Rough figures, taken from calculations and perturbed at random

A complex of the Ga_Si substitutional defect and the Ni_i defect at nearest-neighbour separation in diamond cubic Si was studied in approximate HSE06, where its 0/-1 transition level relative to the CBM (downward) equals 0.39 eV. Within approximate HSE06, Al on Ga's site next to a vacancy of Zn in crystalline InGaZnO4, with Ga and Zn ordered in rows (remark: the host may rearrange around Al_Ga–v_Zn(+1); a lower state of Al_Ga–v_Zn(+1) may be missing; Al_Ga–v_Zn can rearrange into a lower defect; the host may rearrange around v_Zn(+1); a lower state of v_Zn(+1) may be missing) is found to have a stabilization energy of the pair in Al_Ga(0) + v_Zn(+1) → Al_Ga–v_Zn(+1) of 0.05 eV. A complex of Li substituting for Ga and Zn at a Ga site in β-Ga2O3 was studied in approximate HSE06, where its binding energy (attraction positive) for Li_Ga(-1) + Zn_Ga(-1) → Li_Ga–Zn_Ga(-2) equals 0.03 eV. Within approximate HSE06, the V_O-V_O pair in Cu2O (Pn-3m) is found to have a neutral binding energy of 0.16 eV. Y occupying one Hf site with S substituting for O as its nearest neighbour in monoclinic HfO2 (P21/c) was studied in approximate HSE06 (remark: the host may rearrange around S_O–Y_Hf(+5); S_O–Y_Hf(+5) may not be converged; a level of S_O–Y_Hf may be missing), where its E_C − ε(+5/+3) equals 4.89 eV. Nitrogen on the oxygen site beside aluminum replacing a titanium atom in anatase TiO2 was studied in approximate HSE06 (remark: Al_Ti–N_O(+6) may not be converged), where its E(+6/+4) − E_VBM equals 2.01 eV. Within approximate HSE06, Sr on La's site next to Y on La's site in hexagonal La2O3 (remark: a level of Y_La(-1) may be missing) is found to have a binding energy (positive if they attract) (Fermi level at the conduction band's bottom) of 0.13 eV. A complex of Si at a site normally held by Al and Ca on the Al sublattice at nearest-neighbour separation in α-Al2O3 was studied in approximate HSE06, where its 0/-2 thermodynamic level (from VBM) equals 6.99 eV. A nearest-neighbor pair of interstitial O and an extra, interstitial N atom in 4H-SiC was studied in approximate HSE06 (remark: N_i–O_i can rearrange into a lower defect; N_i can rearrange into a lower defect), where its binding energy with the Fermi level at the conduction band's bottom equals 0.4 eV. Fe on interstitial sites in charge state +1 in GaAs (F-43m) (zinc-blende, unpaired electrons: 3) was studied in approximate r2SCAN (remark: The search reached its limit of time before it had tried every likely hop, so a lower path is likelier than usual), where its diffusion barrier (in all three dimensions) equals 0.28 eV. Within approximate HSE06, a Ge_Al substitution next to a N interstitial in wurtzite AlN (remark: the host may rearrange around Ge_Al–N_i(-4); Ge_Al–N_i(-4) may not be converged) is found to have a stabilization energy of the pair in Ge_Al(-1) + N_i(-3) → Ge_Al–N_i(-4) of 0.51 eV. Within approximate HSE06, a complex of C at a site normally held by O and Ti occupying one Zr site at nearest-neighbour separation in monoclinic ZrO2 is found to have a transition level above valence band (+4/+2) of 2.47 eV.